Estimates for ideal, clean interfaces

Formula & Theory & Work of separation [J/m²] \\
\hline
Cu$_3$Ge(001) on Ir$_3$Si$_4$(100) & ML-predicted r2SCAN+rVV10 & 2.52 \\